Machine-learning estimates, not calculations

zinc blende silicon carbide, Ge-Sn pair (Ge_C–Sn_Si) by ML-estimated HSE06 => binding energy (positive if they attract) (Ge_C(0) + Sn_Si(0) → Ge_C–Sn_Si(0)) -0.41 eV
zinc-blende AlAs [F-43m], Ga on Al's site next to Mn on Al's site by estimated HSE06 => binding energy (positive if they attract) (Ga_Al(0) + Mn_Al(-1) → Ga_Al–Mn_Al(-1)) 0.02 eV